Estimates, from a fitted model

For each compound: ML-estimated dielectric constant; ML-estimated band gap energy [eV]; ML-estimated Vickers hardness H_V [HV]
Ba3In2P4 [C2/c], 17 1.4 350
Be0.14Mg0.86O, 10 7.7 900
Cu0.3Sr0.7TiO3, 56 2.3 800
K4TeP2O10, 7.7 4.3 230
RbGa(SeO4)2, 6.8 4.6 340
O7PY3 [P-1], 12 6.3 900
Cr3SbO3, 15 0.8 900
Pr3Si2Br3O7, 11 5.5 430
PrHoO3, 24 5.3 758
CuCZn, 15 1.4 643
Ti0.95V0.05CdO3, 54 3.5 631
Mg0.92Ga1.85Fe0.15O4, 10 4.3 1200
Ba2Yb0.92Lu0.08NbCe0.018O6.04, 35 3.9 900
Li2Sb3C, 17 0.77 290
Ba2Mg0.9Zn0.1WO6 [Fm-3m], 19 3.7 1100
Cd0.9Zn0.1As2, 17 1.0 330